Surrogate-model predictions

surrogate DFT (r2SCAN) predicts that interstitial Hf (Hfᵢ) diffusion in 4H-silicon carbide (P6₃mc) (charge state +1) has a migration barrier of 2.13 eV.